Estimated by a model fitted to DFT

* Ge, V_Ge-Te_Ge pair: ML-HSE06 hybrid DFT complex binding energy (energy cost of separating the pair) for Te_Ge^•• + V_Ge′′′ -> (Te_Ge–V_Ge)′ 2.42 eV
* rhombohedral perovskite LaAlO3, Na_i-Si_Al pair: ML-predicted HSE06 hybrid DFT complex binding energy (energy cost of separating the pair) for Fermi energy at the valence band edge -0.02 eV
* bixbyite In2O3 (Ia-3), vacancy of O next to interstitial In: surrogate HSE06 hybrid DFT complex binding energy (energy cost of separating the pair) for V_O^• + In_i^• -> (V_O–In_i)^•• 0.78 eV
* baddeleyite (ZrO2), Zr_O-Ta_Zr pair: ML-HSE06 hybrid DFT complex binding energy (energy cost of separating the pair) for Ta_Zr^• + Zr_O^• -> (Ta_Zr–Zr_O)^•• 0.51 eV